Estimates, from a fitted model

For each compound: ML-estimated fundamental band gap [electronvolts]; ML-estimated polycrystalline shear modulus [GPa]; ML-estimated θ_D [K]; ML-estimated melting temperature T_m [kelvin]
Pb<sub>0.19</sub>Sn<sub>0.81</sub>Se<sub>0.92</sub> 0.47 20.3 190 1033
K2Tb2Ti3S10 1.15 20.7 260 1320
MgCd3Se4 (space group F-43m) 2.24 15.7 190 1420
Ag1 S4 Sb1 Zn1 1.86 16.2 220 881
Bi13 F3 S17 0.92 23.3 190 1029
K3 Nb2 O11 P1 3.49 25.3 370 1214
Cd1 Cs5 Hg2 Ho1 O7 2.84 15.6 170 1077
B2 O9 Pr2 S1 6.28 49.7 460 1464
Dy2 Mn3 P4 S16 (space group No. 60) 2.46 19.5 270 1121
La1 Mo3 O12 Y1 (space group No. 15) 3.62 30.9 330 1387
Ag6 O8 Se1 Si1 1.66 22.4 250 1010
C1 O3 Zr1 (space group No. 57) 4.53 48.3 480 1505
BaTl2GeTe2S2 1.40 12.0 150 1028
Cu<sub>1.42</sub>Ag<sub>0.58</sub>ZnSnS<sub>4</sub> 1.50 26.3 280 1214
Cd<sub>0.94</sub>Mg<sub>0.06</sub>Se 1.91 15.2 180 1422
Ni<sub>0.2</sub>Ba<sub>1.68</sub>Ta<sub>15</sub>O<sub>32</sub> 0.28 73 400 2023
Dy2 Mo2 Se7 (space group No. 227) 0.52 35.6 250 1585
GaSb<sub>0.54</sub>As<sub>0.46</sub> 0.78 39.4 300 1125
EuCd<sub>0.95</sub>Zn<sub>0.05</sub>GeS<sub>4</sub> 2.53 20.9 240 1272
Ba1 Na4 Se6 Si2 2.93 14.8 210 1128
Cs2CaCl4 7.78 9.3 180 1017
Bi3 O10 P1 S1 3.50 32.4 290 1147
SeAs<sub>0.95</sub>P<sub>0.05</sub> 1.79 9.4 170 601
Ge<sub>0.08</sub>Pb<sub>0.92</sub>Se 0.23 25.6 170 1255
AgBi<sub>0.96</sub>Lu<sub>0.04</sub>P<sub>2</sub>Se<sub>6</sub> 1.41 13.5 170 849
Co0.8Nb0.2AsS 0.31 90 480 1441
Li1 O7 Se2 Ta1 4.41 33.5 330 1098
Mn3Te2WO10 3.05 32.6 310 1257
Cu6 K4 Mo9 O36 2.09 21.1 300 1164
Co<sub>2.4</sub>V<sub>0.6</sub>O<sub>4</sub> 1.83 54 480 1514
Cs<sub>2</sub>AgBi<sub>0.53</sub>Sb<sub>0.47</sub>Br<sub>6</sub> 2.15 8.9 140 811
Rb2Si3GeS9 3.31 13.4 250 972